Estimates for ideal, clean interfaces

Q: What does estimated r2SCAN+rVV10 give for wurtzite CuI(11-20) covered by C15 MgCu2(110) (remark: this method failed a lab check: work of separation)?
A: The interface separation energy is 1.25 J/m².